- Dy3YZr9Si2Ge2 (R3m, #160): ML-r²SCAN bulk modulus B0 90 GPa